# Estimates from a network trained on simulations for materials that may not exist (not calculations)

Calculations on Ba2LaAlO5 (Fmmm) with ML-r2SCAN (remark: without LO-TO splitting) yield an ω_max(Γ) of 782 cm⁻¹. Calculations on Mo(110) on BaO-ended BaZrO3(001) (cubic perovskite structure) with ML-r2SCAN+rVV10 with HSE06 band edges yield an n-type barrier height of 1.01 eV. With ML-r2SCAN, we obtain for BaSrInSbO6 (R-3m) a static dielectric constant κ of 19.8. With ML-r2SCAN, we obtain for amorphous Si71La21Y6Ta2 oxynitride with 28% N (remark: a learned potential made the glass) a form. energy of -2.57 eV per atom.